Machine-learning estimates, not calculations

Q: What does surrogate r2SCAN+rVV10 give for tetragonal Nb₄N₅(100)/bct indium(001)?
A: The work of separation is 1.3 J/m².